# Properties predicted by machine learning for possibly hypothetical materials (not first-principles results)

ML-DFT-PBEsol gives rock-salt TmS an electron-phonon resistivity at 300 K of 19.8 μΩ-cm.
ML-hybrid DFT (HSE06) predicts that a substitutional N impurity at the S site in As2S3 (P2_1/c, #14) (remark: further charges may be stable) has a (0/−) acceptor level above the valence band of 0.82 eV.
ML-r2SCAN+rVV10 predicts that β-HfNCl (remark: without LO-TO splitting) has a highest phonon wavenumber at q = 0 (without LO–TO splitting) of 653 cm^-1.
ML-DFT (r2SCAN) predicts that the V3Ir/AlGaAs2(001) metal-semiconductor junction has an interface energy E_int of 1.32 J m⁻².
ML-hybrid DFT (HSE06) predicts that amorphous As67Al27Y6 oxide (remark: a learned potential made the glass) has an estimated Eg including tail states of 4.71 eV.
ML-r2SCAN+rVV10 gives Sr(001) on a rhombohedral trifluoride-type AlF3(10−10) substrate (remark: this method failed a lab check) a reversible work per unit area to separate the interface into two free surfaces of 1.05 J m⁻².
ML-DFT (r2SCAN) gives intermetallic Y2AgNi6 (C2/m, #12) a plasma energy of 3.01 eV.
ML-DFT (r2SCAN) gives the uranium yttrium germanide UYGe (Pnma, #62) a formation energy of -0.57 eV per atom.
ML-DFT (r2SCAN) predicts that SiSCN(041) (Cmcm, #63) has an E_vac − E_VBM of 5.84 eV.
an ML model of a dielectric-dependent hybrid+SOC predicts that the junction between SrSn0.25Ti0.75O3 and NaSbO3, (001) orientation, at the in-plane lattice constant of SrHf0.5Sn0.5O3 (remark: this method failed a lab check) has a hole barrier from SrSn0.25Ti0.75O3 into NaSbO3 of 0.55 eV.
ML-DFT (r2SCAN) gives the HfOs/InAlAs2(001) metal-semiconductor junction an interface energy E_int of 0.92 J m⁻².
ML-DFT (r2SCAN) predicts that melt-quenched amorphous Hf0.37Zr0.33La0.2Nb0.1O1.95 (remark: a learned potential made the glass) has a dielectric constant κ (static) of 22.4.
ML-hybrid DFT (HSE06) gives the (010) surface of sodium molybdenum oxide Na2Mo2O7 (Cmce, #64) (from the bulk band edges) an E_vac − E_VBM of 8.18 eV.
ML-r2SCAN+rVV10 gives Al(111) on Pt2Si(101) (ThH2 structure) (remark: this method failed a lab check) a reversible work per unit area to separate the interface into two free surfaces of 2.74 J m⁻².
ML-HSEsol predicts that Ag3AsO4 (Cc) has an estimated VBM–CBM gap of 1.48 eV.
ML-r2SCAN+rVV10 with HSE06 band edges gives a PbClF(001)/PbTe(100) junction, coincidence cell 2 a hole barrier from PbClF into PbTe of -3.28 eV.